Calculated results with some random noise added

{"compound": "In0.5Ga0.5As, with In and Ga in alternate (001) planes (the real alloy is mostly random)", "system": "He on interstitial sites in the 0 charge state", "method": "approximate HSE06", "migration barrier (within the (0 0 1) plane) [eV]": 0.43}
{"compound": "CdTe", "system": "C atom at an interstitial site [0], zinc-blende, unpaired electrons: 2", "method": "approximate r2SCAN", "remark": "If the spin changes on the way, to 0 unpaired electrons, the barrier in r2SCAN could be as low as 0.78 eV; If the spin changes on the way, to 0 unpaired electrons, the barrier in HSE06 could be as low as 0.80 eV", "rate-limiting migration barrier (in all three dimensions) [eV]": 0.57}
{"compound": "ZnTe", "space_group": "F-43m", "system": "O interstitial with charge -2, zinc-blende", "method": "approximate r2SCAN", "migration energy (in all three dimensions) [eV]": 1.79}
{"compound": "HfO2", "space_group": "P21/c", "system": "In migration by the interstitial mechanism, monoclinic, charge +1", "method": "approximate r2SCAN", "migration barrier (within the (1 0 0) plane) [eV]": 2.16}
{"compound": "CoSi2", "space_group": "Fm-3m", "system": "boron migration by the vacancy mechanism, fluorite-type, on Si's site, paired with a vacancy of Si", "method": "approximate r2SCAN", "diffusion barrier (in all three dimensions) [eV]": 1.35}
{"compound": "bulk 2H-WS2", "system": "Zn interstitial with charge +2", "method": "approximate HSE06", "rate-limiting migration barrier (within the (0 0 1) plane) [eV]": 0.25}
{"compound": "CaF2", "space_group": "Fm-3m", "system": "As migration by the interstitial mechanism, fluorite-type, charge +3", "method": "approximate r2SCAN", "remark": "3 of the search's elastic bands or relaxations gave no result, which could hide a lower path; r2SCAN's barrier changed by -0.37 eV from the smaller supercell to the larger, so it may not be converged in the cell's size; The lowest form's or the saddle's largest moves, in the smaller cell and then in HSE06, add up to over 0.8 Å, so HSE06's value is less sure", "migration barrier (in all three dimensions) [eV]": 2.06}
{"compound": "ZnS", "system": "Ca on interstitial sites in the +2 charge state, zinc-blende", "method": "approximate HSE06", "hopping barrier for long-range diffusion (in all three dimensions) [eV]": 0.69}
{"compound": "TiO2", "space_group": "P42/mnm", "system": "migration of interstitial tin, rutile, charge +4", "method": "approximate r2SCAN", "activation energy for migration (along [1 0 0]) [eV]": 1.58}
{"compound": "3C-SiC", "system": "Hf_int carrying total charge +4", "method": "approximate r2SCAN", "activation energy for migration (in all three dimensions) [eV]": 1.9}
{"compound": "HfZrO4", "space_group": "Pc", "system": "Fe interstitial, q = 0, ordered ferroelectric, unpaired electrons: 2", "method": "approximate r2SCAN", "diffusion barrier (along [1 0 0]) [eV]": 1.62}
{"compound": "hcp Ti", "system": "Ti-site Ag with an adjacent Ti vacancy", "method": "approximate r2SCAN", "diffusion barrier (within the (0 0 1) plane) [eV]": 0.61}
{"compound": "AlN", "space_group": "P63mc", "system": "+2 state of Fe atom at an interstitial site, wurtzite", "method": "approximate HSE06", "remark": "At the highest saddle the closed shell isn't the lowest electronic state; If the spin changes on the way, to 4 unpaired electrons, the barrier in r2SCAN could be as low as 1.30 eV; In HSE06 the form with 4 unpaired electrons is 0.10 eV lower, and its own barrier is 1.11 eV; If the spin changes on the way, to 2 unpaired electrons, the barrier in r2SCAN in the smaller cell could be as low as 1.97 eV", "hopping barrier for long-range diffusion (within the (0 0 1) plane) [eV]": 3.06}
{"compound": "BN", "system": "+1 state of diffusing Au interstitials, zinc-blende", "method": "approximate r2SCAN", "hopping barrier for long-range diffusion (in all three dimensions) [eV]": 3.43}
{"compound": "crystalline InGaZnO4, with Ga and Zn ordered in rows", "system": "interstitially diffusing Pt in the +2 charge state", "method": "approximate HSE06", "hopping barrier for long-range diffusion (along [0 1 0]) [eV]": 2.97}
{"compound": "rutile SnO2", "system": "interstitial Ag atom [+1]", "method": "approximate HSE06", "activation energy for migration (along [0 0 1]) [eV]": 0.38}